# Surrogate-model predictions for materials that may not exist

* LaY2Sc3In6Se12 (space group P63/mcm): ML-r2SCAN+rVV10 effective mass (holes) 0.278 m₀
* Cu3SnP7 (space group P21/m): ML-r²SCAN effective mass (holes) 0.59 m₀
* K2 Mg1 Te4 Zr1 (space group I-42m): ML-r2SCAN+rVV10 effective mass (holes) 0.90 m₀
* Ga1 K1 O2 (space group R-3m), carriers: holes: ML-HSE06 with spin-orbit coupling where it matters, averaged at 300 K, over all directions ⟨mh*⟩ (HSE06) 2.16 m₀
* Cs2LiVF6 (space group C2/m): ML-r2SCAN+U effective mass (holes) 44 m₀
* Cl4 Hg2 Te1 (space group C2/c): ML-r2SCAN+rVV10 effective mass (holes) 2.25 m₀
* NaBr·H2O (space group Pmma): ML-r2SCAN+rVV10 effective mass (holes) 2.52 m₀
* As6 O26 Sr10 (space group P-3): ML-r2SCAN+rVV10 effective mass (holes) 16.0 m₀
* I2 Mg4 Te3 (space group I-4m2): ML-r2SCAN+rVV10 effective mass (holes) 1.32 m₀
* O7 Pt2 Y2 (space group Fd-3m): ML-r²SCAN effective mass (holes) 1.81 m₀
* Cr1 F6 Pd1 (space group P2_1): ML-r2SCAN+U effective mass (holes) 5.1 m₀
* Ag1 S2 Sb1 (space group Pnma): ML-r²SCAN effective mass (holes) 1.33 m₀